According to ML-r²SCAN+rVV10, AsCl6HK2 [Cc, no. 9] has a predicted VBM–CBM gap of 3.49 eV.
At the ML-r2SCAN level, HgSc2Se4 [Fd-3m, no. 227] (evaluated at temperature T = 300 K) shows a monoisotopic lattice thermal conductivity of 2.02 W m⁻¹ K⁻¹.
At the ML-r2SCAN level, the TiP/InGaP2(001) interface shows an interfacial energy of 1.00 J/m².
At the ML-r2SCAN level, Ca3NdO10P [C2/m, no. 12] shows an effective mass of electrons of 1.53 m_0.
At the ML-r2SCAN level, CuInMnSe4Sr [I-4, no. 82] shows an optical dielectric constant calculated with r2SCAN of 7.35.
According to ML-r2SCAN, non-crystalline strontium zinc oxide (Sr0.62Zn0.38O) (remark: a learned potential made the glass) has a static relative permittivity εr of 13.3.
According to ML-r2SCAN, Ba2LiNbO6 [C2/c] has a formation energy per atom of -2.72 eV/atom.
At the ML-r²SCAN+rVV10 level, the Ni2Si(001)/ScNiSb(110) interface (remark: this method failed a lab check) shows a work of separation W_sep of 2.88 J/m².
At the ML-r²SCAN+rVV10 level, the BaIn2O4(11-20) surface [P6_3, no. 173] shows a VBM depth below vacuum of 5.27 eV.
At the ML-r2SCAN level, B7Co4Cu7MnTi15 [P-4m2, no. 115] shows a predicted VBM–CBM gap of 0.00 eV.
According to ML-HSE06 + spin-orbit coupling, an InSb0.0625As0.9375/In0.375Al0.625As0.4375Sb0.5625 heterostructure, strained to GaSb (001) (remark: this method failed a lab check) has a barrier height for electrons going from InAs0.9375Sb0.0625 to In0.375Al0.625As0.4375Sb0.5625 of 1.07 eV.
According to ML-r2SCAN, Ti6Ni3SbS13 [Pbcn] has a free-carrier plasma frequency of 1.27 eV.